Machine-learning estimates, not calculations

Ti3O(10-11) [P-31c]/SrAs(10-10) [P-62m] stack; ML-r2SCAN+rVV10 (remark: this method failed a lab check: work of separation); interfacial work of separation 2.33 J/m²
P63/mmc Ti3AlC2(0001) on F-43m BN(100); ML-r2SCAN+rVV10 (remark: this method failed a lab check: work of separation); interfacial work of separation 5.07 J/m²
WB2(0001) [P63/mmc]/PrN(100) [Fm-3m] stack; ML-r2SCAN+rVV10 (remark: this method failed a lab check: work of separation); interfacial work of separation 2.82 J/m²
CoPt(100) [P4/mmm]/Ni3C(10-14) [R-3c] stack; ML-r2SCAN+rVV10; interfacial work of separation 4.6 J/m²
HfSi(001) [Pnma]/Bi(0001) [R-3m] stack; ML-r2SCAN+rVV10; interfacial work of separation 0.96 J/m²
ZrS(001) [P4/nmm]/PdCoO2(0001) [R-3m] stack; ML-r2SCAN+rVV10; interfacial work of separation 2.85 J/m²
KHoS2(0001) [R-3m]/MgI2(0001) [P-3m1] stack; ML-r2SCAN+rVV10; interfacial work of separation 0.17 J/m²
CrB-structured VB(111) with a Tl(0001) overlayer; ML-r2SCAN+rVV10 (remark: this method has passed no lab check, and failed one on pairs that react); interfacial work of separation 1.6 J/m²
P-6m2 ZrTe(11-20) on Pm-3m LaSn3(100); ML-r2SCAN+rVV10; interfacial work of separation 1.22 J/m²
Ta-terminated 211 MAX-structured Ta2AlC(0001) with a Pt3Sn(111) overlayer; ML-r2SCAN+rVV10 (remark: this method has passed no lab check, and failed one on pairs that react); interfacial work of separation 4.75 J/m²
Mo3Si(111) [Pm-3n]/BaF2(111) [Fm-3m] stack; ML-r2SCAN+rVV10 (remark: this method failed a lab check: work of separation); interfacial work of separation 0.84 J/m²
HfIr3(100) [Pm-3m]/CuGaO2(01-12) [R-3m] stack; ML-r2SCAN+rVV10 (remark: this method failed a lab check: work of separation); interfacial work of separation 2.32 J/m²